Surrogate-model predictions for real and hypothetical materials.

Within ML-r2SCAN, La₄NiRu₃ (P4/mmm, no. 123) is found to have a reflectivity for light of wavelength 450 nm of 52 %.
Within ML-r2SCAN, AlMnSi₂ (Pmma, no. 51) is found to have a reflectivity for light of wavelength 450 nm of 50 %.
Within ML-r2SCAN, CrNiTi₂ (Fm3̄m, no. 225) is found to have a reflectivity for light of wavelength 450 nm of 56 %.
Pt₄Y₃Zn₂ (C2/m, no. 12) was studied in ML-r2SCAN, where its reflectivity for light of wavelength 450 nm equals 48 %.
Al₅Ba₂Pd₄ (Fmmm, no. 69) was studied in ML-r2SCAN, where its reflectivity for light of wavelength 450 nm equals 45 %.
LaMg₂Rh₂ (I4/mmm, no. 139) was studied in ML-r2SCAN, where its reflectivity for light of wavelength 450 nm equals 57 %.
NiTaZn (Cmme) was studied in ML-r2SCAN, where its reflectivity for light of wavelength 450 nm equals 54 %.
Within ML-r2SCAN, Al₂Pd₂SiSn (Cmmm, no. 65) is found to have a reflectivity for light of wavelength 450 nm of 55 %.
In2Au5Ga4 (Fmmm) was studied in ML-r2SCAN, where its reflectivity for light of wavelength 450 nm equals 74 %.
Within ML-r2SCAN, Sc3Ag2Ge7 (Pmn21) is found to have a reflectivity for light of wavelength 450 nm of 59 %.
Co6IrPt5 (Cmmm) was studied in ML-r2SCAN, where its reflectivity for light of wavelength 450 nm equals 64 %.
MoNiTi₂ (P4/mmm, no. 123) was studied in ML-r2SCAN, where its reflectivity for light of wavelength 450 nm equals 56 %.
Within ML-r2SCAN, TiPtGe (Pnma) is found to have a reflectivity for light of wavelength 450 nm of 49 %.
FeLa₂Pd₆ (Fm3̄m, no. 225) was studied in ML-r2SCAN, where its reflectivity for light of wavelength 450 nm equals 50 %.
Lu₂SeSn (I4₁/amd, no. 141) was studied in ML-r²SCAN+rVV10, where its reflectivity for light of wavelength 450 nm equals 38 %.
Ir₄LaSi₂ (P4₂/mnm, no. 136) was studied in ML-r2SCAN, where its reflectivity for light of wavelength 450 nm equals 53 %.
Ca2Nd3Nb8GaCu4 (P1) was studied in ML-r2SCAN, where its reflectivity for light of wavelength 450 nm equals 54 %.
In₄Si₂Y₃ (C2/m, no. 12) was studied in ML-r2SCAN, where its reflectivity for light of wavelength 450 nm equals 55 %.
Within ML-r2SCAN, Fe4CuB2P (I4/mcm) is found to have a reflectivity for light of wavelength 450 nm of 47 %.
Ge₅Lu₂Sc₃ (Ibam, no. 72) was studied in ML-r2SCAN, where its reflectivity for light of wavelength 450 nm equals 47 %.
AgBa₂S₃ (Immm, no. 71) was studied in ML-r²SCAN+rVV10, where its reflectivity for light of wavelength 450 nm equals 15 %.
Within ML-r2SCAN, AuCoHf₂Pt₂Ru₂ (C2/m, no. 12) is found to have a reflectivity for light of wavelength 450 nm of 53 %.
Within ML-r2SCAN, CoPdPtSc (Pmmm, no. 47) is found to have a reflectivity for light of wavelength 450 nm of 59 %.
Mn4Co2GeB (P-4m2) was studied in ML-r2SCAN, where its reflectivity for light of wavelength 450 nm equals 52 %.